The following values are all machine-learning estimates of the named functional's results, rather than calculations or measurements. Some random noise has been added.

Checked the ML-estimated HSE06 binding energy of the complex (neutral pair from neutral constituents, energy cost of separating the pair) for a defect pair of a fluorine atom occupying a carbon lattice site and a titanium atom occupying a silicon lattice site in 4H-SiC (No. 186) and got 1.72 eV.
The ML-estimated r2SCAN functional places the relaxed separation work (lower of the values for leaving the impurity on the film or on the substrate) for the interface between Pd(001) and β-silicon nitride-structured Si3N4(0001) containing 2.7 atoms/nm² of C (remark: not checked against measurements) at 1.46 J/m^2.
In the ML-estimated r2SCAN+rVV10 description of NiSi2(110) covered first with F at a dose of 1.3e15 cm^-2 and then with Bi(0001) (remark: this method has passed no lab check, and failed one on pairs that react), the relaxed work of adhesion is about 0.4 J/m^2.
The film-substrate work of separation (including relaxation, with the impurity remaining on the surface where it is more stable) for a layer of Ni(001) on a substrate of β-gallia-structured Ga2O3(010) with an amount of C equivalent to 0.41 ML sandwiched between them (remark: this method failed a lab check: a work of adhesion's change between two substrates), according to ML-estimated r2SCAN+rVV10, is 1.65 J/m^2.
According to ML-estimated HSE06, the pair binding energy (neutral pair from neutral constituents, energy released on pairing) for La on Zr's site next to interstitial Na in HfZrO4 (Pc, an ordered alloy) equals 4.9 eV.
The ML-estimated r2SCAN value of the separation energy per unit area (after relaxation, impurity kept on the side that minimizes the energy) for the Ni(001)/zinc blende-structured SiC(110) junction incorporating B at 3/4 monolayer coverage (remark: not checked against measurements) is about 3.0 J/m^2.
Entry for the Cr(110)/Y2SiO5(001) interface after the addition of O at an areal density of 6.9 nm^-2 (remark: this method failed a lab check: a work of adhesion's change between two substrates): ML-estimated r2SCAN+rVV10 separation energy per unit area (after relaxation, impurity kept on the side that minimizes the energy) = 1.3 J/m^2.
